| crystal | functional | remark | result |
|---|---|---|---|
| GaAs/In0.25Al0.25Ga0.5As on InP(001) | ML-HSE06 with spin–orbit coupling | this method failed a lab check | conduction-band edge of In₀.₂₅Al₀.₂₅Ga₀.₅As above that of GaAs 0.13 eV |
| Al₀.₁₂₅Ga₀.₈₇₅As₀.₈₁₂₅P₀.₁₈₇₅–GaAs₁₋ₓPₓ (x = 0.5625) heterointerface (substrate: InP(001)) | ML-HSE06 with spin–orbit coupling | this method failed a lab check | conduction-band edge of GaAs₀.₄₃₇₅P₀.₅₆₂₅ above that of Al₀.₁₂₅Ga₀.₈₇₅As₀.₈₁₂₅P₀.₁₈₇₅ 0.07 eV |
| InₓGa₁₋ₓAs (x = 0.3125)–InAs₁₋ₓPₓ (x = 0.6875) heterointerface (substrate: GaAs(001)) | ML-HSE06 with spin–orbit coupling | this method failed a lab check | conduction-band edge of InAs₀.₃₁₂₅P₀.₆₈₇₅ above that of In₀.₃₁₂₅Ga₀.₆₈₇₅As 0.01 eV |
| InAs/In0.5Al0.125Ga0.375As0.8125Sb0.1875 on InP(110) | ML-HSE06 with spin–orbit coupling | this method failed a lab check | conduction-band edge of In₀.₅Al₀.₁₂₅Ga₀.₃₇₅As₀.₈₁₂₅Sb₀.₁₈₇₅ above that of InAs 0.30 eV |
| Si₁₋ₓGeₓ (x = 0.0625)–ZnₓMg₁₋ₓSe (x = 0.75) heterointerface (substrate: Ge(001)) | ML-HSE06 with spin–orbit coupling | this method failed a lab check | conduction-band edge of Zn₀.₇₅Mg₀.₂₅Se above that of Si₀.₉₃₇₅Ge₀.₀₆₂₅ 0.64 eV |
| Al0.5625Ga0.4375As0.5625P0.4375/AlAs0.4375P0.5625 on GaAs(001) | ML-HSE06 with spin–orbit coupling | this method failed a lab check | conduction-band edge of AlAs₀.₄₃₇₅P₀.₅₆₂₅ above that of Al₀.₅₆₂₅Ga₀.₄₃₇₅As₀.₅₆₂₅P₀.₄₃₇₅ -0.28 eV |
| InₓGa₁₋ₓN (x = 0.0625)–InₓGa₁₋ₓN (x = 0.125) heterointerface (substrate: GaN(101̄0)) | ML-HSE06 with spin–orbit coupling | this method failed a lab check | conduction-band edge of In₀.₁₂₅Ga₀.₈₇₅N above that of In₀.₀₆₂₅Ga₀.₉₃₇₅N -0.16 eV |
| In₀.₅₆₂₅Ga₀.₄₃₇₅As₀.₈₇₅P₀.₁₂₅–Zn₀.₁₈₇₅Cd₀.₁₂₅Mg₀.₆₈₇₅Se heterointerface (substrate: InP(001)) | ML-HSE06 with spin–orbit coupling | this method failed a lab check | conduction-band edge of Zn₀.₁₈₇₅Cd₀.₁₂₅Mg₀.₆₈₇₅Se above that of In₀.₅₆₂₅Ga₀.₄₃₇₅As₀.₈₇₅P₀.₁₂₅ 0.76 eV |
| GaAs–In₀.₂₅Al₀.₆₂₅Ga₀.₁₂₅P heterointerface (substrate: In₀.₃₁₂₅Ga₀.₆₈₇₅As(001)) | ML-HSE06 with spin–orbit coupling | this method failed a lab check | conduction-band edge of In₀.₂₅Al₀.₆₂₅Ga₀.₁₂₅P above that of GaAs 0.14 eV |
| Hg0.4375Mg0.5625Se/AlP0.625Sb0.375 on InP(001) | ML-HSE06 with spin–orbit coupling | this method failed a lab check | conduction-band edge of AlP₀.₆₂₅Sb₀.₃₇₅ above that of Hg₀.₄₃₇₅Mg₀.₅₆₂₅Se 0.63 eV |
| Cd₀.₈₇₅Mg₀.₁₂₅S₀.₉₃₇₅Te₀.₀₆₂₅–Zn₀.₁₂₅Mg₀.₈₇₅S₀.₂₅Se₀.₇₅ heterointerface (substrate: GaAs(001)) | ML-HSE06 with spin–orbit coupling | this method failed a lab check | conduction-band edge of Zn₀.₁₂₅Mg₀.₈₇₅S₀.₂₅Se₀.₇₅ above that of Cd₀.₈₇₅Mg₀.₁₂₅S₀.₉₃₇₅Te₀.₀₆₂₅ 1.05 eV |
| AlₓGa₁₋ₓN (x = 0.9375)–InₓAl₁₋ₓN (x = 0.25) heterointerface (substrate: AlN(0001)) | ML-HSE06 with spin–orbit coupling | this method failed a lab check | conduction-band edge of In₀.₂₅Al₀.₇₅N above that of Al₀.₉₃₇₅Ga₀.₀₆₂₅N -1.34 eV |
| Al0.4375Ga0.5625As/In0.25Al0.25Ga0.5P on AlAs0.25Sb0.75(001) | ML-HSE06 with spin–orbit coupling | this method failed a lab check | conduction-band edge of In₀.₂₅Al₀.₂₅Ga₀.₅P above that of Al₀.₄₃₇₅Ga₀.₅₆₂₅As -0.02 eV |
| GaSb/GaP on GaSb(001) | ML-HSE06 with spin–orbit coupling | this method failed a lab check | conduction-band edge of GaP above that of GaSb -0.58 eV |
| Si₁₋ₓGeₓ (x = 0.90625)–ZnS₀.₆₂₅Se₀.₀₆₂₅Te₀.₃₁₂₅ heterointerface (substrate: InP(001)) | ML-HSE06 with spin–orbit coupling | this method failed a lab check | conduction-band edge of ZnS₀.₆₂₅Se₀.₀₆₂₅Te₀.₃₁₂₅ above that of Si₀.₀₉₃₇₅Ge₀.₉₀₆₂₅ 0.42 eV |
| GaSb–InₓAl₁₋ₓP (x = 0.8125) heterointerface (substrate: GaSb(001)) | ML-HSE06 with spin–orbit coupling | this method failed a lab check | conduction-band edge of In₀.₈₁₂₅Al₀.₁₈₇₅P above that of GaSb -0.25 eV |
| In0.4375Al0.5625As0.4375P0.5625/GaAs0.875P0.125 on In0.4375Ga0.5625As(001) | ML-HSE06 with spin–orbit coupling | this method failed a lab check | conduction-band edge of GaAs₀.₈₇₅P₀.₁₂₅ above that of In₀.₄₃₇₅Al₀.₅₆₂₅As₀.₄₃₇₅P₀.₅₆₂₅ -0.37 eV |
| In₀.₅Al₀.₀₆₂₅Ga₀.₄₃₇₅As–AlSb heterointerface (substrate: InP(110)) | ML-HSE06 with spin–orbit coupling | this method failed a lab check | conduction-band edge of AlSb above that of In₀.₅Al₀.₀₆₂₅Ga₀.₄₃₇₅As 0.68 eV |
| InₓGa₁₋ₓP (x = 0.1875)–Al₀.₉₃₇₅Ga₀.₀₆₂₅As₀.₃₇₅Sb₀.₆₂₅ heterointerface (substrate: Si₀.₁₂₅Ge₀.₈₇₅(001)) | ML-HSE06 with spin–orbit coupling | this method failed a lab check | conduction-band edge of Al₀.₉₃₇₅Ga₀.₀₆₂₅As₀.₃₇₅Sb₀.₆₂₅ above that of In₀.₁₈₇₅Ga₀.₈₁₂₅P -0.12 eV |
| In₀.₃₇₅Ga₀.₆₂₅As₀.₂₅Sb₀.₇₅–In₀.₅₆₂₅Al₀.₄₃₇₅As₀.₆₈₇₅P₀.₃₁₂₅ heterointerface (substrate: InAs₀.₅P₀.₅(001)) | ML-HSE06 with spin–orbit coupling | this method failed a lab check | conduction-band edge of In₀.₅₆₂₅Al₀.₄₃₇₅As₀.₆₈₇₅P₀.₃₁₂₅ above that of In₀.₃₇₅Ga₀.₆₂₅As₀.₂₅Sb₀.₇₅ 0.10 eV |
| Al₀.₆₈₇₅Ga₀.₃₁₂₅P₀.₀₆₂₅Sb₀.₉₃₇₅–InP₁₋ₓSbₓ (x = 0.25) heterointerface (substrate: Al₀.₁₂₅Ga₀.₈₇₅Sb(110)) | ML-HSE06 with spin–orbit coupling | this method failed a lab check | conduction-band edge of InP₀.₇₅Sb₀.₂₅ above that of Al₀.₆₈₇₅Ga₀.₃₁₂₅P₀.₀₆₂₅Sb₀.₉₃₇₅ -1.09 eV |
| CdS/Zn0.1875Mg0.8125Se on Zn0.5Cd0.5Se(001) | ML-HSE06 with spin–orbit coupling | this method failed a lab check | conduction-band edge of Zn₀.₁₈₇₅Mg₀.₈₁₂₅Se above that of CdS 1.06 eV |
| AlₓGa₁₋ₓN (x = 0.9375)–InₓAl₁₋ₓN (x = 0.25) heterointerface (substrate: GaN(0001)) | ML-HSE06 with spin–orbit coupling | this method failed a lab check | conduction-band edge of In₀.₂₅Al₀.₇₅N above that of Al₀.₉₃₇₅Ga₀.₀₆₂₅N -1.19 eV |
| InₓAl₁₋ₓAs (x = 0.375)–Cd₀.₁₈₇₅Mg₀.₈₁₂₅S₀.₄₃₇₅Se₀.₅₆₂₅ heterointerface (substrate: Zn₀.₆₂₅Cd₀.₃₇₅Se(001)) | ML-HSE06 with spin–orbit coupling | this method failed a lab check | conduction-band edge of Cd₀.₁₈₇₅Mg₀.₈₁₂₅S₀.₄₃₇₅Se₀.₅₆₂₅ above that of In₀.₃₇₅Al₀.₆₂₅As -0.08 eV |